Surrogate-model predictions

| Compound | Functional | Remark | Work of separation [J/m²] |
|---|---|---|---|
| Pm-3n V3Ge(100) on P42/mnm CoF2(100) | ML-estimated r2SCAN+rVV10 | this method failed a lab check: work of separation | 1.92 |
| NbSi₂ (0001) with a Cu (001) overlayer | ML-estimated r2SCAN+rVV10 | this method has passed no lab check, and failed one on pairs that react | 3.57 |
| Ta₅Ge₃ (110) (I4/mcm)/TbZn (111) (Pm-3m) interface | ML-estimated r2SCAN+rVV10 | - | 3.34 |
| V₆Si₅ (110) (Ibam)/Si (110) (Fd-3m) interface | ML-estimated r2SCAN+rVV10 | this method failed a lab check: work of separation | 3.13 |
| I4/mmm Ca2ZnN2(110) on Fm-3m Na2O(110) | ML-estimated r2SCAN+rVV10 | - | 0.74 |
| NbB (010) (Cmcm)/GaAs (110) (F-43m) interface | ML-estimated r2SCAN+rVV10 | this method failed a lab check: work of separation | 2.86 |
| Immm V3B4(110) on C2/m BiS2(10-1) | ML-estimated r2SCAN+rVV10 | this method failed a lab check: work of separation | 2.25 |
| Zr-terminated CaZrO₃ (010) with a Ta (110) overlayer | ML-estimated r2SCAN+rVV10 | this method failed a lab check: a work of adhesion's change between two substrates | 2.26 |
| Fm-3m ScAs(100) on P63/mmc Na3Sb(0001) | ML-estimated r2SCAN+rVV10 | this method failed a lab check: work of separation | 0.43 |
| NiSb (10-10) (P6₃/mmc)/Mo₃Si (100) (Pm-3n) interface | ML-estimated r2SCAN+rVV10 | - | 2.9 |
| V₃Sn (111) (Pm-3n)/CdS (10-10) (P6₃mc) interface | ML-estimated r2SCAN+rVV10 | this method failed a lab check: work of separation | 2 |
| MoB₂ (10-11) (R-3m)/Mg₂SiO₄ (100) (Pnma) interface | ML-estimated r2SCAN+rVV10 | this method failed a lab check: work of separation | 1.53 |
| MnF₂ (100) (P4₂/mnm)/RbO (011) (Immm) interface | ML-estimated r2SCAN+rVV10 | - | 0.38 |
| rutile-structured GeO₂ (110) with a Ta (110) overlayer | ML-estimated r2SCAN+rVV10 | this method failed a lab check: a work of adhesion's change between two substrates | 2.54 |
| In (101) (I4/mmm)/LaGaO₃ (110) (Pnma) interface | ML-estimated r2SCAN+rVV10 | this method failed a lab check: work of separation | 0.76 |
| Pm-3m TlCl(110) on P-3m1 BaMg2P2(0001) | ML-estimated r2SCAN+rVV10 | - | 0.71 |
| V₃Sn (100) (Pm-3n)/Li (100) (Im-3m) interface | ML-estimated r2SCAN+rVV10 | - | 1.82 |
| W (100) (Im-3m)/CaH₂ (100) (Pnma) interface | ML-estimated r2SCAN+rVV10 | this method failed a lab check: work of separation | 2.41 |
| Al (111) (Fm-3m)/Nb₅Ge₃ (101) (I4/mcm) interface | ML-estimated r2SCAN+rVV10 | - | 2.95 |
| SrPd₅ (11-21) (P6/mmm)/CdGeAs₂ (110) (I-42d) interface | ML-estimated r2SCAN+rVV10 | this method failed a lab check: work of separation | 2.22 |
| LiPd (0001) (P-6m2)/BaCu₂O₂ (100) (I4₁/amd) interface | ML-estimated r2SCAN+rVV10 | this method failed a lab check: work of separation | 1.21 |
| Ba₂ZnAs₂ (010) (Ibam)/YPtSb (100) (F-43m) interface | ML-estimated r2SCAN+rVV10 | - | 1.3 |
| Ir (111) (Fm-3m)/Ni₂B (101) (I4/mcm) interface | ML-estimated r2SCAN+rVV10 | - | 4.94 |
| P-3m1 Co2AlSi2(01-11) on Im-3m Cs(110) | ML-estimated r2SCAN+rVV10 | - | 0.86 |